Surrogate-model predictions

crystal  symmetry  case  method  remark  result
monoclinic HfO2  -  Be on Hf's site next to Cu on Hf's site  surrogate HSE06  shallow levels aren't counted  thermodynamic charge transition level (-4/-5) from the valence band 3.72 eV
4H-SiC  P63mc  Ge on Si's site next to interstitial H  surrogate HSE06  shallow levels aren't counted  transition level for +1/-1 relative to the VBM 1.85 eV